Surrogate-model predictions

1. SiC (space group P63mc), As migration by the interstitial mechanism, 4H, charge -1: ML-HSE06 energy barrier for diffusion (excluding formation) 1.85 eV
2. α-Al2O3, Mn in interstitial configuration in the +2 charge state: ML-HSE06 migration barrier 3.15 eV
3. fluorite-type CoSi2, P(Co) diffusing via V(Co): ML-predicted r2SCAN migration barrier 3.01 eV
4. Y3Al5O12 (space group Ia-3d), As on interstitial sites in the +3 charge state, garnet: ML-estimated HSE06 migration barrier 1.23 eV
5. TiO2 (space group I41/amd), migration of interstitial H, anatase, charge -1: ML-estimated r2SCAN migration enthalpy 0.71 eV
6. GaN, Cl interstitial [+3], wurtzite: ML-estimated r2SCAN migration barrier 1.5 eV
7. cubic BN, interstitial Ge atoms in the +4 charge state: ML-predicted r2SCAN activation energy for migration 3.51 eV
8. Ge (space group Fd-3m), diffusing Re interstitials, q = +2, diamond-cubic: estimated HSE06 kinetic barrier to long-range diffusion 1.11 eV
9. ZnSe (space group F-43m), Fe_int [+1], zinc-blende: ML-predicted r2SCAN migration barrier 0.46 eV
10. MgO, +3 state of P on the O site paired with a O vacancy, rock-salt: surrogate HSE06 long-range migration barrier 2.57 eV
11. TiC (space group Fm-3m), Re_Ti + V_Ti complex, rock-salt: estimated r2SCAN activation energy for migration 5.3 eV
12. fcc Pt, substitutional Ta on the Pt sublattice diffusing with a Pt vacancy: ML-predicted r2SCAN migration barrier 1.35 eV